Estimated by a model fitted to DFT

| Compound | Space group | System | Functional | Remark | Transition level above valence band (+5/+3) [eV] |
|---|---|---|---|---|---|
| o-HfO2 | Pca21 | one Si atom in place of a host Hf atom immediately neighbouring P substituting for O | estimated HSE06 | shallow levels aren't counted | 2.15 |